R-3m MgAl2Se4(0001) on P42/nmc HfO2(101) by ML-r²SCAN+rVV10 (remark: this method failed a lab check) -> work of separation 0.33 J/m²
KZnF₃(100) [Pm3̄m]/ZnS(100) [F4̄3m] interface by ML-r²SCAN+rVV10 (remark: this method failed a lab check) -> work of separation 1.01 J/m²
CaMoO₄(001) [I4₁/a]/HoAs(100) [Fm3̄m] interface by ML-r²SCAN+rVV10 (remark: this method failed a lab check) -> work of separation 0.89 J/m²
YP(100) [Fm3̄m]/ZrRh₃(100) [Pm3̄m] interface by ML-r²SCAN+rVV10 (remark: this method failed a lab check) -> work of separation 3.24 J/m²
CdSe(101̄0) [P6₃mc]/V₃Sn(111) [Pm3̄n] interface, lattice match 4 by ML-r²SCAN+rVV10 (remark: this method failed a lab check) -> work of separation 2.24 J/m²
La₂SiO₅(100) [P2₁/c]/WTe₂(001) [Pmn2₁] interface by ML-r²SCAN+rVV10 (remark: this method failed a lab check) -> work of separation 0.38 J/m²
PrH₂(110) [Fm3̄m]/CoPt(101) [P4/mmm] interface by ML-r²SCAN+rVV10 (remark: this method failed a lab check) -> work of separation 2.35 J/m²
Te(101̄0) [P3₁21]/Cr₂AlC(101̄0) [P6₃/mmc] interface by ML-r²SCAN+rVV10 (remark: this method failed a lab check) -> work of separation 1.16 J/m²
R-3m Ba2NF(10-14) on Fm-3m K2SiF6(110) by ML-r²SCAN+rVV10 (remark: this method failed a lab check) -> work of separation 0.30 J/m²
TaRu(101) [P4/mmm]/CaAl(100) [Pm3̄m] interface by ML-r²SCAN+rVV10 (remark: this method failed a lab check) -> work of separation 3.13 J/m²
BeSiN₂(010) [Pna2₁]/Cu₃VS₄(100) [P4̄3m] interface by ML-r²SCAN+rVV10 (remark: this method failed a lab check) -> work of separation 0.94 J/m²
MgGeP₂(110) [I4̄2d]/LaPt₂(110) [Fd3̄m] interface by ML-r²SCAN+rVV10 (remark: this method failed a lab check) -> work of separation 2.29 J/m²